Properties predicted by machine learning for real and hypothetical materials (not simulated directly).

- Sr5P3 in #193: ML-r2SCAN+rVV10 predicted band gap Eg 0.00 eV
- Ta3SbS8 in #186: ML-r2SCAN predicted band gap Eg 0.00 eV
- BaLa2C3 in P-3m1: ML-r2SCAN+rVV10 predicted band gap Eg 0.00 eV
- Ta2RuTe4 in #2: ML-r2SCAN+rVV10 predicted band gap Eg 0.00 eV
- CeMgFe2Ge4W3O20 in C2/c: ML-r2SCAN+U predicted band gap Eg 0.94 eV
- CeYSi2F12 in #82: ML-r2SCAN predicted band gap Eg 1.22 eV
- Ti2NiB2 in #65: ML-r2SCAN predicted band gap Eg 0.00 eV
- ScAlP in #139: ML-r2SCAN+rVV10 predicted band gap Eg 0.00 eV